Surrogate-model predictions for materials that may not exist (not calculations):

Formula	Space group	System	Method	Remark	Result
orthorhombic Pd4GaSc2O	Cmcm	-	ML-r²SCAN	-	interband ε2 (1 eV) 25.5
KY(BH4)4	P2	-	ML-r²SCAN	-	strongest infrared line's intensity 784 km/mol
triclinic OsLi7O6	P1	point defect O_i	ML-r2SCAN with HSE06 band edges	further charges may be stable	transition level below conduction band (+1/0) 2.49 eV
Cu(111) in contact with Nb-terminated Nb2AlC(0001) (211 MAX structure)	-	-	ML-r2SCAN+rVV10	this method failed a lab check	contact angle 0 degrees
tetragonal Ta5SiB2	I4/mcm	-	ML-r²SCAN	-	Debye temperature of the mean phonon frequency 532 K
orthorhombic WTaKO6	Ima2	-	ML-r2SCAN shifted to the HSE06 gap	-	refractive index at 589 nm (along c) 2.09
triclinic C24H16Cl4Au2FeN8	P-1	-	ML-r2SCAN+rVV10	-	predicted gap slope with log volume -0.04 eV
ScCrNbO6	P42nm	-	ML-r2SCAN+U	-	density 4.79 g/cm³
orthorhombic NbLiO3	Cmcm	-	ML-r²SCAN	-	cohesive energy 6.04 eV/atom
N-terminated diamond(001) with a ScPd2Ga overlayer	-	-	ML-r2SCAN with HSE06 band edges	this method failed a lab check	hole barrier 1.86 eV
ZrAu4Al3	R3m	-	ML-r²SCAN	-	absorption of a small sphere in water (400 to 700 nm) 12.7 μm²/μm³
ZrRh3	Pm-3m	-	ML-r²SCAN	-	states at Fermi level with spin-orbit coupling 0.77 per eV per atom